P63/mmc YSF(0001) on R-3m KSmS2(10-14) was studied in ML-r2SCAN+rVV10 with HSE06 band edges (remark: 4f levels left out), where its VBO (film − the substrate) equals -0.70 eV. Within ML-r2SCAN+rVV10, H19C13BrN2O7 (P21, no. 4) is found to have a ΔHf of -0.39 eV per atom. Within ML-r2SCAN+rVV10, amorphous In52Hf37P11 oxide (remark: a learned potential made the glass) is found to have a ΔE_form of -2.64 eV per atom. amorphous 36.1Al2O3–27.9Y2O3–36.1SiO2 (mol%) was studied in ML-DFT-r2SCAN (remark: a learned potential made the glass), where its energy of formation per atom equals -3.33 eV per atom. amorphous Ti63Zr27Hf10 oxide was studied in ML-r2SCAN+rVV10 (remark: a learned potential made the glass), where its mass density ρm equals 5.00 g/cm3. Within ML-r2SCAN+rVV10 with HSE06 band edges, a Pb(111) contact to single-layer antimonene (remark: this method failed a lab check) is found to have an n-type Schottky barrier of 0.64 eV. Within ML-r2SCAN+rVV10, a (0001) slab of PtTl2Br2Cl2 (P3, no. 143) is found to have an ionization energy of 5.98 eV. Cd3P8Te3 (P21/m, no. 11) was studied in ML-DFT-HSE06, where its predicted bandgap equals 1.21 eV. V_P in Ca2ZnP2 (calcium zinc phosphide) (P21/c, no. 14) was studied in ML-DFT-HSE06 (remark: further charges may be stable), where its (+/0) donor level above the valence band equals 1.29 eV. Interstitial H in Hg2CdTe3 (Cc) was studied in an ML model of the study of a defect (r2SCAN+rVV10, against HSE06's band edges) (remark: further charges may be stable), where its defect formation energy at mid-gap under the most favorable growth conditions equals 1.34 eV. Ti5TaC6 (titanium tantalum carbide) (C2/m, no. 12) was studied in ML-DFT-r2SCAN, where its compression modulus equals 278 GPa. Within ML-DFT-r2SCAN, Zr9Re3C2N10 (P-3m1, no. 164) is found to have a resistivity ρ at 300 K of 44.0 uOhm cm.